Machine-learning estimates, not calculations

1. 4H-carborundum, Ni–B defect pair ($\mathrm{Ni_{i}}$–$\mathrm{B_{C}}$): surrogate HSE06 (remark: shallow levels aren't counted) transition level ε(+/0) measured from the VBM 0.95 eV